These calculated values have been blurred a little, so none is exact.

Question: For the complex formed by a C atom occupying an O lattice site and a Be atom occupying a Ga lattice site (CO–BeGa) in β-gallium sesquioxide, what is the metastable trap level E_t − E_v (4+/3+) in approximate hybrid DFT (HSE06)? Answer: about 1.63 eV.
We report the approximate DFT (r2SCAN) metastable trap level E_t − E_v (0/1-) for the complex formed by interstitial H and a Hf atom occupying a Si lattice site (H(i)–Hf(Si)) in quartz (silicon(IV) oxide) (P3221) as about 3.50 eV.
Estimated metastable trap level E_t − E_v (5+/4+) for Ca on Hf's site next to S on O's site in monoclinic HfO2 (P21/c) (remark: Ca_Hf–S_O(+4) may not be converged) (approximate hybrid DFT (HSE06)): about -0.10 eV.
The approximate hybrid DFT (HSE06) result for the metastable trap level E_t − E_v (2+/1+) of the complex formed by an O vacancy defect and antisite Si on the Hf sublattice (VO–SiHf) in hafnon (hafnium(IV) silicate) is about 3.9 eV.
Here the metastable trap level E_t − E_v (3+/2+) for N on O's site in rhombohedral LaAlO3 (R-3c) is given by approximate DFT (r2SCAN) as 0.5 eV.
For Be on Al's site next to Ge on Al's site in wurtzite AlN (P63mc), approximate DFT (r2SCAN) gives the metastable trap level E_t − E_v (1-/2-) as about 3.7 eV.
